Approximate values: calculated results with some random noise added.

Approximate r2SCAN predicts the dopant energy at the interface relative to that in bulk Al0.25Ga0.75N for Sc in place of Al or Ga at the interface of Al0.25Ga0.75N on GaN(0001) (0.95×10¹⁴ per cm²) to be about 0.00 eV.
Density functional theory with approximate r2SCAN (VASP, relaxed, k points: 4) puts the Φ_Bn shift for the Se dopant occupying void site 2, surrounded by 2 Ti and 6 Si atoms, in the film of amorphous-Ti0.50Si0.50-on-Si contact sample 1 at 0.19 eV.
Approximate r2SCAN+rVV10 with HSE06 band edges puts the φ_Bp for Cmcm NiB(010) on Pm-3m BaZrO3(100) (remark: this method failed a lab check: a barrier's change between two metals on one substrate) at 3.71 eV.
This section concerns tetragonal tin dioxide (110) on top of stannite-type Cu2CdSnTe4(101), whose hole barrier from the film into the substrate in approximate r2SCAN+rVV10 with HSE06 band edges is -2.99 eV.
Question: For As diffusing interstitially in orthorhombic disilicon dinitride oxide (Cmc2_1, q=+1) (remark: At the highest saddle the closed shell isn't the lowest electronic state; If the spin changes on the way, to 2 unpaired electrons, the barrier in r2SCAN could be as low as 0.53 eV; If the spin changes on the way, to 2 unpaired electrons, the barrier in HSE06 could be as low as 0.58 eV), what is the migration energy along [0 0 1] in approximate r2SCAN? Answer: about 1.05 eV.
In approximate r2SCAN, the transition level ε(+5/+4) measured from the VBM associated with the Si_In-N_O complex in cubic indium(III) oxide (remark: N_O–Si_In(+5) has rearranged away from the named sites; N_O–Si_In(+5) may not be converged; the host may rearrange around N_O–Si_In(+5)) is -0.81 eV.
The approximate HSE06 number for the energy change on moving the impurity from the interior of GaAs to the interior of Al0.5Ga0.5As of Al- or Ga-site Sc at the Al0.5Ga0.5As-on-GaAs(001) interface (1.56 x 10^14 cm^-2) is about 0.05 eV.
In the case of the CdS0.8125Te0.1875/Zn0.25Cd0.75S0.375Se0.625 heterojunction, strained to ZnTe (001), the hole barrier from the first layer into the second layer from approximate HSE06 + SOC is 0.28 eV.
Evaluating the electron barrier from the first layer into the second layer for the K0.5Na0.5Ta0.5Nb0.5O3/AgTa0.5Nb0.5O3 heterojunction, strained to K0.5Na0.5Ta0.5Nb0.5O3 (001) (remark: this method failed a lab check: barrier for electrons) with approximate dielectric-dependent hybrid + SOC gives about 0.0 eV.
Here the electron barrier from the bottom layer into the top layer for a vertical tungsten diselenide/titanium nitride bromide heterostructure of monolayers (remark: unreliable, as it has next to no gap) is given by approximate r2SCAN+rVV10 with HSE06 band edges as 1.22 eV.
Going by approximate r2SCAN, the dopant energy at the interface relative to that in bulk Si0.5Ge0.5 for Pb in place of Ge or Si at the interface of Si0.5Ge0.5 on Si(111) (0.65×10¹⁴ per cm²) (remark: the alloy is an ordered stand-in) should be -0.06 eV.
For the In0.875Ga0.125P0.6875Sb0.3125/In0.5625Ga0.4375As0.75Sb0.25 heterojunction, strained to GaSb (001), we find the approximate HSE06 + SOC hole barrier from the first layer into the second layer to be about -0.01 eV.
Our approximate HSE06 + SOC estimate of the hole barrier from the first layer into the second layer for the indium arsenide/GaAs0.4375Sb0.5625 heterojunction, strained to InP (110) is about -0.23 eV.
The work of separation per unit area obtained with approximate r2SCAN+rVV10 for bcc chromium(100) on rhombohedral bismuth(01-12) is about 1.9 J m⁻².
For the transition level ε(0/-2) measured from the VBM for the H_i-La_Hf complex in zircon-type hafnium silicate, the approximate HSE06 value is 4.78 eV.
Approximate r2SCAN migration energy along [0 0 1] for F diffusing interstitially in ordered ferroelectric HZO (Pc, q=-1): about 1.07 eV.
In the approximate HSE06 description of the interface of Si0.5Ge0.5 on Ge(001) (remark: the alloy is an ordered stand-in), the hole barrier from Si0.5Ge0.5 into Ge is 0.0 eV.
In the case of B on Si's site next to interstitial Na in diamond cubic Si (Fd-3m), the pair binding energy for neutral defects (energy cost of separating the pair) from approximate HSE06 is about 1.29 eV.
